1. YTaNbSe4 in Pbcm: ML-hybrid DFT (HSE06) predicted minimum vertical gap between the valence and conduction bands 0.8 eV
2. BaBi2O6 in P-31m: ML-hybrid DFT (HSE06) predicted minimum vertical gap between the valence and conduction bands 3.0 eV
3. CaCo2Ti4O12 in C2: ML-hybrid DFT (HSE06) predicted minimum vertical gap between the valence and conduction bands 3.5 eV
4. CuVF6 in Fm-3m, #225: ML-hybrid DFT (HSE06) predicted minimum vertical gap between the valence and conduction bands 2.2 eV
5. Sr2TiF7 in P21/c: ML-r²SCAN+U predicted minimum vertical gap between the valence and conduction bands 2.1 eV
6. Ag3InCe2S6 in C2/m, #12: ML-r²SCAN+rVV10 predicted minimum vertical gap between the valence and conduction bands 0.3 eV
7. Eu3O4F in Cmcm: ML-DFT (r2SCAN) predicted minimum vertical gap between the valence and conduction bands 0.3 eV
8. Rb5YU2TlBiTe10 in P21/c, #14: ML-hybrid DFT (HSE06) predicted minimum vertical gap between the valence and conduction bands 1.2 eV
9. K3Ba2EuBiSb2 in Amm2, #38: ML-hybrid DFT (HSE06) predicted minimum vertical gap between the valence and conduction bands 1.2 eV
10. CeThS4 in P4/mmm, #123: ML-hybrid DFT (HSE06) predicted minimum vertical gap between the valence and conduction bands 1.6 eV
11. Pb2CuF7 in I4cm, #108: ML-r²SCAN+U predicted minimum vertical gap between the valence and conduction bands 1.1 eV
12. V2TiSeO8 in Cmmm: ML-hybrid DFT (HSE06) predicted minimum vertical gap between the valence and conduction bands 1.9 eV